Compound, Symmetry, System, Theory, Remark, Result
junction between In0.125Ga0.875As and GaAs0.875Sb0.125 grown on AlAs(001), -, -, ML-HSE06 + SOC, this method failed a lab check, valence band offset of In0.125Ga0.875As with respect to GaAs0.875Sb0.125 -0.16 eV
K2TiO3, Cmcm, -, ML-r2SCAN, -, modulus of elasticity in shear 28.2 GPa
Y2Ni3AlGe4, P-4m2, -, ML-r2SCAN, -, bulk modulus 123 GPa
"germanium aluminum scandium titanium oxynitride glass (Al/(Ge+Al+Sc+Ti) = 0.38, Sc/(Ge+Al+Sc+Ti) = 0.15, Ti/(Ge+Al+Sc+Ti) = 0.07, N/(N+O) = 0.05)", -, -, ML-r2SCAN, a learned potential made the glass, predicted band gap Eg including band-tail states 3.26 eV
Rb3CaCuB2F14, P-3, -, ML-r2SCAN, -, formation energy from the elements -3.05 eV per atom
B11H16O3, C2221, -, ML-r2SCAN+rVV10, -, bulk modulus 10.8 GPa
Ba3Pd2P2, Immm, (010) surface, ML-r2SCAN+rVV10, -, vacuum work function 2.45 eV
Lu5Ge3, Imm2, -, ML-r2SCAN, -, electrical resistivity at 300 K 91 μΩ-cm
Sr2Sc5Al2Cd3Cu8, Pm, -, ML-r2SCAN, -, free-carrier plasma frequency 2.83 eV
In7Ga8Si6P15, P1, -, ML-HSE06, -, high-frequency dielectric constant 10.8
Li5Nb5WO18, P3, -, ML-r2SCAN, -, formation energy from the elements -2.73 eV per atom
ScCu3S3, R-3, -, ML-r2SCAN, -, effective mass of electrons 1.30 mₑ
CsUTeO6, Imma, -, ML-r2SCAN, -, "average LTC at room temperature excluding isotope scattering, from r2SCAN Boltzmann transport calculations 3.04 W/m·K"
MgZn2Pd7O10, Immm, "(105) facet, from the bulk band edges", ML-r2SCAN+U, -, IP 4.92 eV
Th2SiTe2, P-3m1, "Th and Si on each other's sites, charge: 0", ML-r2SCAN, -, E_f (close antisite pair) 4.59 eV
interface between V3Sb and β-Ga2O3(010), -, -, ML-r2SCAN, -, interfacial energy 0.73 J/m^2